These calculated values have been blurred a little, so none is exact

## monoclinic HfO2 (P21/c), nearest-neighbour configuration of S substituting for O and the Li interstitial
approximate HSE06 results
remark: S_O–Li_i(+7) may not be converged; S_O–Li_i(+5) may not be converged; the host may rearrange around S_O–Li_i(+7); a level of S_O–Li_i may be missing
location of ε(+7/+5) above the valence band edge: 0.37 eV

## wurtzite AlN (P63mc), nearest-neighbor pair of Si in place of one Al atom and Hf substituting for Al
approximate HSE06 results
fixed-charge binding energy (q = +1): 0.21 eV